# Approximate values from a learned model for known or invented materials (not simulated directly)

Fm-3m BaO(100) on P-3m1 CaCd2Sb2(0001) was studied in ML-r2SCAN+rVV10 with HSE06 band edges, where its ΔEv (film relative to the substrate) equals -2.36 eV.
a film of monoclinic BiScO3 (010) on rhombohedral Bi2Te3 (0001) was studied in ML-r2SCAN+rVV10 with HSE06 band edges, where its ΔEv (film relative to the substrate) equals -1.55 eV.
Within ML-r2SCAN+rVV10 with HSE06 band edges, a film of cubic VFeSb (110) on tetragonal BaO2 (001) is found to have a ΔEv (film relative to the substrate) of 1.07 eV.
Within ML-r2SCAN+rVV10 with HSE06 band edges, a film of hexagonal MgTe (11-20) on rhombohedral CuCrO2 (1-102) is found to have a ΔEv (film relative to the substrate) of 0.41 eV.
Within ML-r2SCAN+rVV10 with HSE06 band edges, a film of tetragonal GeO2 (100) on trigonal Ho2O2Se (0001) (remark: 4f levels left out) is found to have a ΔEv (film relative to the substrate) of -3.06 eV.
a film of cubic PbSe (100) on triclinic In4Sn3O12 (001) was studied in ML-r2SCAN+rVV10 with HSE06 band edges, where its ΔEv (film relative to the substrate) equals 3.14 eV.
Within ML-r2SCAN+rVV10 with HSE06 band edges, I4/mmm Ca4P2O(001) on P42/mnm MgF2(101) is found to have a ΔEv (film relative to the substrate) of 5.98 eV.
Within ML-r2SCAN+rVV10 with HSE06 band edges, a film of cubic SrZrO3 (100) on cubic BaSnO3 (100), coincidence cell 2 is found to have a ΔEv (film relative to the substrate) of 0.39 eV.
Pnma YF3(010) on P-3m1 BaMg2Sb2(0001) was studied in ML-r2SCAN+rVV10 with HSE06 band edges, where its ΔEv (film relative to the substrate) equals -7.01 eV.
Within ML-r2SCAN+rVV10 with HSE06 band edges, Fm-3m GeTe(110) on Cmc21 Sr2Nb2O7(010) is found to have a ΔEv (film relative to the substrate) of 3.56 eV.
Within ML-r2SCAN+rVV10 with HSE06 band edges, a film of rhombohedral KLaTe2 (11-20) on tetragonal WO3 (001) is found to have a ΔEv (film relative to the substrate) of 2.25 eV.
Within ML-r2SCAN+rVV10 with HSE06 band edges, a film of rhombohedral ScBO3 (10-14) on tetragonal BaS3 (001) is found to have a ΔEv (film relative to the substrate) of -2.01 eV.
Within ML-r2SCAN+rVV10 with HSE06 band edges, a film of orthorhombic CaPtO3 (110) on orthorhombic FeP2 (010) is found to have a ΔEv (film relative to the substrate) of 0.10 eV.
Within ML-r2SCAN+rVV10 with HSE06 band edges, a film of orthorhombic OsAs2 (101) on orthorhombic RuGa2 (111) is found to have a ΔEv (film relative to the substrate) of -0.73 eV.
a film of cubic RbF (100) on monoclinic BiVO4 (010) was studied in ML-r2SCAN+rVV10 with HSE06 band edges, where its ΔEv (film relative to the substrate) equals -1.56 eV.
Within ML-r2SCAN+rVV10 with HSE06 band edges, a film of rhombohedral MoS2 (0001) on orthorhombic SrCO3 (101) is found to have a ΔEv (film relative to the substrate) of 1.12 eV.
a film of rhombohedral GeTe (11-20) on cubic KTaO3 (100), coincidence cell 2 was studied in ML-r2SCAN+rVV10 with HSE06 band edges, where its ΔEv (film relative to the substrate) equals 3.02 eV.
Within ML-r2SCAN+rVV10 with HSE06 band edges, a film of tetragonal Si3Ge (112) [diamond structure (110)] on cubic PbS (110) is found to have a ΔEv (film relative to the substrate) of 0.38 eV.
Within ML-r2SCAN+rVV10 with HSE06 band edges, Fd-3m MgAl2O4(110) on Fm-3m Xe(100) is found to have a ΔEv (film relative to the substrate) of 0.40 eV.
Within ML-r2SCAN+rVV10 with HSE06 band edges, P63/mmc CuAlO2(11-20) on Pca21 Bi2MoO6(120) is found to have a ΔEv (film relative to the substrate) of 1.64 eV.
a film of cubic Ge (100) on cubic BeTe (110) was studied in ML-r2SCAN+rVV10 with HSE06 band edges, where its ΔEv (film relative to the substrate) equals 0.98 eV.
Within ML-r2SCAN+rVV10 with HSE06 band edges, a film of cubic BaSnO3 (110) on tetragonal MgAs4 (101) is found to have a ΔEv (film relative to the substrate) of -2.59 eV.
C2/c BiO2(111) on R-3m Cs2O(0001), fit 2 was studied in ML-r2SCAN+rVV10 with HSE06 band edges, where its ΔEv (film relative to the substrate) equals -1.63 eV.
a film of cubic Cu3VSe4 (100) on cubic In2O3 (100) was studied in ML-r2SCAN+rVV10 with HSE06 band edges, where its ΔEv (film relative to the substrate) equals 1.89 eV.